Crystal	Symmetry	Method	Formation energy [eV per atom]
SnRb5K3AsH7	P21/m, no. 11	ML-r²SCAN+rVV10	-0.33
B2Tl	Cmcm, no. 63	ML-r2SCAN	0.16
TmFe5Al7	Fmm2	ML-r2SCAN	-0.33
NiCu2Cl6	C2/m, no. 12	ML-r²SCAN+U+rVV10	-0.82